Ba₂PCl(011̄2)/SiO₂(100) (I4̄2d) heterojunction | ML-r²SCAN+rVV10 with HSE06 band edges | barrier height for holes going from Ba₂PCl to SiO₂ 5.1 eV
Fm-3m CdF2(110) on Fm-3m Li2Te(111) | ML-r²SCAN+rVV10 with HSE06 band edges | barrier height for holes going from CdF₂ to Li₂Te -4.3 eV
MgCl₂(0001)/CuScO₂(101̄0) heterojunction | ML-r²SCAN+rVV10 with HSE06 band edges | barrier height for holes going from MgCl₂ to CuScO₂ -3.4 eV
HfGeTe₄(010)/RbNdS₂(0001) heterojunction | ML-r²SCAN+rVV10 with HSE06 band edges (remark: 4f levels left out) | barrier height for holes going from HfGeTe₄ to RbNdS₂ 0.0 eV
RbI(100)/Ca₄Sb₂O(001) heterojunction | ML-r²SCAN+rVV10 with HSE06 band edges | barrier height for holes going from RbI to Ca₄Sb₂O -2.8 eV
Fm-3m ScN(100) on R-3m RbErS2(10-14) | ML-r²SCAN+rVV10 with HSE06 band edges (remark: 4f levels left out) | barrier height for holes going from ScN to RbErS₂ 1.1 eV
R-3m RbHoS2(0001) on R-3m Bi2Te2S(0001), fit 2 | ML-r²SCAN+rVV10 with HSE06 band edges (remark: 4f levels left out) | barrier height for holes going from RbHoS₂ to Bi₂Te₂S 0.8 eV
LaScO₃(001)/Si(110) heterojunction | ML-r²SCAN+rVV10 with HSE06 band edges | barrier height for holes going from LaScO₃ to Si -3.7 eV
Pnma CaTiO3(100) on F-43m GaP(110) | ML-r²SCAN+rVV10 with HSE06 band edges | barrier height for holes going from CaTiO₃ to GaP -3.5 eV
Fm-3m Na2S(110) on P42/mnm SnO2(100) | ML-r²SCAN+rVV10 with HSE06 band edges | barrier height for holes going from Na₂S to SnO₂ 1.5 eV
BaSe₃(001)/monoclinic GaAs(201̄) heterojunction | ML-r²SCAN+rVV10 with HSE06 band edges | barrier height for holes going from BaSe₃ to GaAs -1.1 eV
MgGeN₂(100)/SnO₂(100) heterojunction, lattice match 2 | ML-r²SCAN+rVV10 with HSE06 band edges | barrier height for holes going from MgGeN₂ to SnO₂ 1.3 eV
La₂Si₂O₇(001)/BaTiF₆(112̄0) heterojunction | ML-r²SCAN+rVV10 with HSE06 band edges | barrier height for holes going from La₂Si₂O₇ to BaTiF₆ 2.9 eV
Ca₃WO₆(010)/NiBr₂(0001) heterojunction | ML-r²SCAN+rVV10 with HSE06 band edges | barrier height for holes going from Ca₃WO₆ to NiBr₂ 0.0 eV
RbSmO₂(0001)/FeSi₂(010) heterojunction | ML-r²SCAN+rVV10 with HSE06 band edges (remark: 4f levels left out) | barrier height for holes going from RbSmO₂ to FeSi₂ 0.1 eV
SrCaGe(100)/CuInSe₂(110) heterojunction | ML-r²SCAN+rVV10 with HSE06 band edges | barrier height for holes going from SrCaGe to CuInSe₂ 0.5 eV
BaCO₃(001)/RuSb₂(101) heterojunction | ML-r²SCAN+rVV10 with HSE06 band edges | barrier height for holes going from BaCO₃ to RuSb₂ -2.7 eV
Fm-3m PbSe(110) on Fm-3m LiF(100) | ML-r²SCAN+rVV10 with HSE06 band edges | barrier height for holes going from PbSe to LiF 5.0 eV
LaOF(100)/Ca₂SiO₄(100) heterojunction | ML-r²SCAN+rVV10 with HSE06 band edges | barrier height for holes going from LaOF to Ca₂SiO₄ 0.2 eV
Fm-3m MgSe(100) on Fd-3m Si(110), fit 2 | ML-r²SCAN+rVV10 with HSE06 band edges | barrier height for holes going from MgSe to Si -1.7 eV
CdTe(111)B/LaOF(101) heterojunction | ML-r²SCAN+rVV10 with HSE06 band edges | barrier height for holes going from CdTe to LaOF 2.1 eV
F-43m ScPdSb(110) on P3221 SiO2(01-11) | ML-r²SCAN+rVV10 with HSE06 band edges | barrier height for holes going from ScPdSb to SiO₂ 5.0 eV
RbSmO₂(0001)/MoSe₂(0001) heterojunction | ML-r²SCAN+rVV10 with HSE06 band edges (remark: 4f levels left out) | barrier height for holes going from RbSmO₂ to MoSe₂ 0.4 eV
Ba₂ZrS₄(001)/XeIF₇(001) heterojunction | ML-r²SCAN+rVV10 with HSE06 band edges | barrier height for holes going from Ba₂ZrS₄ to XeIF₇ 3.3 eV